Surrogate-model predictions

Within surrogate r²SCAN+rVV10, ScAl3(100) on cubic CdS(100) (remark: this method failed a lab check: work of separation) is found to have a work of interfacial separation of 1.8 J/m^2.

Within surrogate r²SCAN+rVV10, YNi2(110) on HfB12(110) is found to have a work of interfacial separation of 5 J/m^2.

Within surrogate r²SCAN+rVV10, tetragonal ZrO2(101) on SrIn2P2(0001) is found to have a work of interfacial separation of 1 J/m^2.

CaAg(001) on HoS(100) was studied in surrogate r²SCAN+rVV10, where its work of interfacial separation equals 1.2 J/m^2.